# Output of a DFT surrogate (not first-principles results)

ML-r2SCAN+rVV10 run on RbBr(110) grown on rhombohedral Ga2O3(10-11) (remark: this method failed a lab check) finished: work of separation W_sep = 0.57 J m-2
ML-r2SCAN+rVV10 run on P63/mmc Mo2GaC(0001) on Fm-3m LaBi(100) (remark: this method failed a lab check) finished: work of separation W_sep = 2.57 J m-2
ML-r2SCAN+rVV10 run on Fm-3m Rh2P(110) on P4/nmm BiOCl(001), fit 2 (remark: this method failed a lab check) finished: work of separation W_sep = 0.50 J m-2
ML-r2SCAN+rVV10 run on BaMg2Sb2(0001) grown on MgO(100) (remark: this method failed a lab check) finished: work of separation W_sep = 0.64 J m-2
ML-r2SCAN+rVV10 run on F-43m GaP(100) on I4/mmm Ba2SnO4(001) (remark: this method failed a lab check) finished: work of separation W_sep = 1.02 J m-2
ML-r2SCAN+rVV10 run on Fm-3m Ca(100) on P3121 B2O3(01-11) (remark: this method failed a lab check) finished: work of separation W_sep = 1.01 J m-2
ML-r2SCAN+rVV10 run on Pr2O2S(0001) grown on TlI(010) (remark: this method failed a lab check) finished: work of separation W_sep = 0.37 J m-2
ML-r2SCAN+rVV10 run on CdTe(110) grown on MgGeAs2(110), fit 2 (remark: this method failed a lab check) finished: work of separation W_sep = 0.52 J m-2
ML-r2SCAN+rVV10 run on WS2(0001) grown on SrO(100) (remark: this method failed a lab check) finished: work of separation W_sep = 0.42 J m-2
ML-r2SCAN+rVV10 run on Fm-3m TbAs(100) on Cmcm NiB(010) (remark: this method failed a lab check) finished: work of separation W_sep = 1.64 J m-2
ML-r2SCAN+rVV10 run on AlGaAs2(112) [zincblende (110)] grown on K(110) (remark: this method failed a lab check) finished: work of separation W_sep = 0.72 J m-2
ML-r2SCAN+rVV10 run on Sn(101) grown on CaO(100) (remark: this method failed a lab check) finished: work of separation W_sep = 0.62 J m-2
ML-r2SCAN+rVV10 run on NbAu2(11-20) grown on Si2N2O(010) (remark: this method failed a lab check) finished: work of separation W_sep = 2.43 J m-2
ML-r2SCAN+rVV10 run on Ir(111) grown on PbI2(0001) [4H polytype] (remark: this method failed a lab check) finished: work of separation W_sep = 0.54 J m-2
ML-r2SCAN+rVV10 run on trigonal GeO2(10-10) grown on AlGaAs2(100) [zincblende (110)] (remark: this method failed a lab check) finished: work of separation W_sep = 2.03 J m-2
ML-r2SCAN+rVV10 run on TiN(100) grown on LaOS(110) (remark: this method failed a lab check) finished: work of separation W_sep = 0.87 J m-2
ML-r2SCAN+rVV10 run on P-3m1 BaMg2P2(10-11) on Pmmn CuTe(001) (remark: this method failed a lab check) finished: work of separation W_sep = 0.41 J m-2
ML-r2SCAN+rVV10 run on ZnSnAs2(110) grown on Si(110), fit 2 (remark: this method failed a lab check) finished: work of separation W_sep = 2.23 J m-2
ML-r2SCAN+rVV10 run on KCl(100) grown on trigonal Au(10-10) (remark: this method failed a lab check) finished: work of separation W_sep = 0.50 J m-2
ML-r2SCAN+rVV10 run on MgB7(011) grown on TmOI(001) (remark: this method failed a lab check) finished: work of separation W_sep = 0.18 J m-2
ML-r2SCAN+rVV10 run on PrMg2(111) grown on LaSeF(10-12) (remark: this method failed a lab check) finished: work of separation W_sep = 1.24 J m-2
ML-r2SCAN+rVV10 run on Ta2GaC(0001) grown on Hf(10-11) (remark: this method failed a lab check) finished: work of separation W_sep = 4.68 J m-2
ML-r2SCAN+rVV10 run on CaTiO3(010) grown on Sb2Se3(100) (remark: this method failed a lab check) finished: work of separation W_sep = 0.41 J m-2
ML-r2SCAN+rVV10 run on R-3 CaSnO3(0001) on P63/m LaBr3(10-11) (remark: this method failed a lab check) finished: work of separation W_sep = 0.25 J m-2
ML-r2SCAN+rVV10 run on Cu(110) grown on polar orthorhombic ZrO2(110), fit 2 (remark: this method failed a lab check) finished: work of separation W_sep = 1.56 J m-2
ML-r2SCAN+rVV10 run on NbO(110) grown on YPtSb(110) (remark: this method failed a lab check) finished: work of separation W_sep = 1.94 J m-2
ML-r2SCAN+rVV10 run on TaB2(0001) grown on Ge(110), fit 4 (remark: this method failed a lab check) finished: work of separation W_sep = 3.57 J m-2
ML-r2SCAN+rVV10 run on Mg(0001) grown on Hf3Si2(111) (remark: this method failed a lab check) finished: work of separation W_sep = 2.23 J m-2
ML-r2SCAN+rVV10 run on cubic GeTe(100) grown on NiSi3P4(101) (remark: this method failed a lab check) finished: work of separation W_sep = 1.05 J m-2
ML-r2SCAN+rVV10 run on Al(111) grown on Ba2ZnN2(110), fit 4 (remark: this method failed a lab check) finished: work of separation W_sep = 1.27 J m-2
ML-r2SCAN+rVV10 run on SrCu2O2(100) grown on Si(100) (remark: this method failed a lab check) finished: work of separation W_sep = 1.84 J m-2
ML-r2SCAN+rVV10 run on MgPd(100) grown on cubic GeTe(111) (remark: this method failed a lab check) finished: work of separation W_sep = 2.05 J m-2